Estimated by a model fitted to DFT

orthorhombic LaAsTe(101) on an orthorhombic YF3(010) substrate
functional: estimated r²SCAN+rVV10
work of separation: 0.43 J m-2

Pbcn W2C(010) on P4/mmm TiAl(001)
functional: estimated r²SCAN+rVV10
work of separation: 5.39 J m-2

P-43m Cu3TaSe4(100) on P4/nmm LaSF(001)
functional: estimated r²SCAN+rVV10
work of separation: 0.84 J m-2

orthorhombic Mo2C(010) on a face-centered cubic Al(110) substrate
functional: estimated r²SCAN+rVV10
work of separation: 3.96 J m-2

Mo(110)/LaInO3(100) (orthorhombic perovskite type)
functional: estimated r²SCAN+rVV10
remark: this method failed a lab check: a work of adhesion's change between two substrates
work of separation: 2.53 J m-2

full-Heusler Co2MnSn(111) on a rhombohedral Bi2Te3(0001) substrate
functional: estimated r²SCAN+rVV10
remark: this method failed a lab check: work of separation
work of separation: 1.83 J m-2

Au(001)/Y-terminated YB2(11−21) (aluminium diboride type)
functional: estimated r²SCAN+rVV10
remark: this method has passed no lab check, and failed one on pairs that react
work of separation: 2.97 J m-2

bct In(101) on a cubic HfRu(110) substrate
functional: estimated r²SCAN+rVV10
work of separation: 2.65 J m-2

cubic ScAl3(100) on a cubic HoTe(100) substrate
functional: estimated r²SCAN+rVV10
work of separation: 1.27 J m-2

face-centered cubic Al(100) on a TiSi2(010) (Cmcm) substrate
functional: estimated r²SCAN+rVV10
work of separation: 2.88 J m-2

body-centered cubic Nb(110) on a pyrite-type PdSb2(110) substrate
functional: estimated r²SCAN+rVV10
work of separation: 3.22 J m-2

Au(001)/WC-terminated W2C(110) (ζ-Fe2N type)
functional: estimated r²SCAN+rVV10
remark: this method has passed no lab check, and failed one on pairs that react
work of separation: 3.06 J m-2

hexagonal Ta2GaC(0001) on a CuAu-type NbIr(100) substrate
functional: estimated r²SCAN+rVV10
work of separation: 5.82 J m-2

hexagonal HfB2(0001) on a cubic Laves phase YRh2(111) substrate
functional: estimated r²SCAN+rVV10
work of separation: 5.38 J m-2

face-centered cubic Pb(111) on a cubic Mg2Si(110) substrate
functional: estimated r²SCAN+rVV10
remark: this method failed a lab check: work of separation
work of separation: 1.01 J m-2

face-centered cubic Au(111) on an α-Li2O(111) substrate
functional: estimated r²SCAN+rVV10
remark: this method failed a lab check: work of separation
work of separation: 0.61 J m-2

Pnma PdGe(011) on Fm-3m PaN(111)
functional: estimated r²SCAN+rVV10
work of separation: 3.48 J m-2

full-Heusler Co2FeSi(100) on a cubic GaP(110) substrate
functional: estimated r²SCAN+rVV10
remark: this method failed a lab check: work of separation
work of separation: 2.18 J m-2

Im-3m Nb(110) on Cmcm FeAl6(111)
functional: estimated r²SCAN+rVV10
work of separation: 3.61 J m-2

orthorhombic Ni2Si(001) on a monoclinic ZrTe3(001) substrate
functional: estimated r²SCAN+rVV10
work of separation: 1.32 J m-2

cubic BaNbO3(100) on a tetragonal TeO2(101) substrate
functional: estimated r²SCAN+rVV10
remark: this method failed a lab check: work of separation
work of separation: 1.83 J m-2

Mg(0001)/Pd2Si(10−11) (Fe2P type)
functional: estimated r²SCAN+rVV10
remark: this method has passed no lab check, and failed one on pairs that react
work of separation: 2.37 J m-2

413 MAX phase AlTi4N3(0001) on an orthorhombic PtSi(100) substrate
functional: estimated r²SCAN+rVV10
work of separation: 4.45 J m-2

Fm-3m Pt(100) on Pm-3m SrMg(100)
functional: estimated r²SCAN+rVV10
work of separation: 4.36 J m-2